Sn3ScO in Pm-3m, (111) surface; ML-DFT (r2SCAN); surface energy: 0.28 J/m²